Estimated by a model fitted to DFT

According to ML-r2SCAN+rVV10, a film of Ru(0001) on YPO4(100) (remark: this method failed a lab check: a work of adhesion's change between two substrates) has a work of separation of 0.94 J/m^2.
At the ML-r2SCAN+rVV10 level, the Cr3Si(100) (Pm-3n)/YPt2(110) (Fd-3m) interface shows a work of separation of 3.72 J/m^2.
At the ML-r2SCAN+rVV10 level, the BaTiO3(11-20) (R3m)/YScO3(100) (Pnma) interface shows a work of separation of 2.68 J/m^2.
According to ML-r2SCAN+rVV10, the RuGe(110) (P213)/Cu3TaTe4(110) (P-43m) interface has a work of separation of 1.15 J/m^2.